Approximate values from a learned model (not calculations)

With ML-r2SCAN, we obtain for Ag12Eu (No. 139) an interband ε2 (3 eV) of 2.32.
Calculations on Ga7Ni4Ca3 (No. 12) with ML-r2SCAN yield an interband ε2 (3 eV) of 10.3.
With ML-r2SCAN, we obtain for LiTaGe2 (No. 63) an interband ε2 (3 eV) of 19.6.
With ML-r2SCAN, we obtain for Rh10Pt4CuK (No. 123) an interband ε2 (3 eV) of 12.8.
With ML-r2SCAN, we obtain for Ba4AgCs2 (No. 139) an interband ε2 (3 eV) of 2.58.
With ML-r2SCAN, we obtain for InZnLa2 (No. 225) an interband ε2 (3 eV) of 9.6.
Calculations on IrAgS4 (No. 14) with ML-r2SCAN yield an interband ε2 (3 eV) of 8.1.
With ML-r2SCAN, we obtain for Au5Ti2Sc5Zr12 (No. 123) an interband ε2 (3 eV) of 11.9.
Calculations on W6HgSn2N9 (No. 123) with ML-r2SCAN yield an interband ε2 (3 eV) of 14.4.
Calculations on PtRh2Mg3 (No. 8) with ML-r2SCAN yield an interband ε2 (3 eV) of 9.5.
With ML-r2SCAN, we obtain for Ag4CuZn6ScGe4 (No. 187) an interband ε2 (3 eV) of 16.9.
With ML-r2SCAN, we obtain for BaSr2Co6Sb2As4 (P-4m2) an interband ε2 (3 eV) of 7.14.